Properties predicted by machine learning (not simulated directly)

Compound  Symmetry  Case  Functional  Remark  Result
Sr9Ni7O21  P1  -  ML-r2SCAN+U  without LO-TO splitting  highest optical phonon frequency at Γ 694 1/cm
trigonal lead tantalum oxide (Pb5Ta4O15)  #164  (01-11) surface plane, from the bulk band edges  ML-r²SCAN  -  ionization potential 5.92 eV
Cs2LiCu5Se6  P-4m2  -  ML-r²SCAN  -  predicted band gap E_g 0.00 eV
rhombohedral Ge1 O3 Zn1  #148  hydrogen interstitial (H_i)  an ML model of the study of a defect (r2SCAN, against HSE06's band edges)  further charges may be stable  defect formation energy at mid-gap under the most favorable growth conditions 0.24 eV